Estimates, from a fitted model

Columns: ML-estimated volume per atom [Å³]; ML-estimated bulk modulus [GPa]; ML-estimated highest optical mode frequency [cm⁻¹]; ML-estimated enthalpy of formation [eV/atom]
InP0.95Sb0.05 [F-43m] is 25.7, 68, 322, -0.33
FeNb₇Sr₈O₂₇ is 13.17, 140, 852, -3.11
VBi(MoO4)2 is 12.60, 90, 865, -1.99
CdBr₂O₆ is 15.61, 25, 839, -0.33
Mg₀.₆F₀.₄ is 13.87, 65, 393, -2.17
Cs2CrCl5O15 is 17.25, 13, 1178, -0.54
K₂HNdGd₂O₆ is 15.50, 80, 1077, -2.94
Zr₂Tl₅F₁₃ is 18.12, 25, 525, -2.90
NaLa6Os0.95Pd0.05I12 is 42.0, 18, 211, -1.52
NiK₃PCO₇ is 14.17, 47, 1502, -2.12
SmMgAu is 23.2, 70, 223, -0.68
HfSmF₇ is 15.71, 47, 643, -4.17
ZnGe₃P₂H₁₁NO₇ is 11.17, 26, 2499, -1.01
Cu₂H₁₀N₁₄Cl₃ is 11.05, 17, 3438, 0.06
Ni₅Sn₂P₃ [Pbca] is 13.86, 140, 388, -0.45
Rb2ZrBr6 [Fm-3m] is 34.0, 13, 232, -1.91
NiAsRh0.9Se0.1 is 13.42, 170, 298, -0.44
GaPd₅As is 15.05, 160, 240, -0.48
RuK₂O₃ClF₄ is 16.67, 19, 957, -1.68
K₂HN is 20.8, 19, 2210, -0.26
HoCs₃Br₆ is 42.0, 13, 178, -2.18
NaCoCr2O8 is 13.11, 42, 932, -1.68
Tb₂Si₅Ni₆ is 14.05, 150, 436, -0.73
La2.76Nd0.24InNiS7 is 23.0, 59, 390, -1.78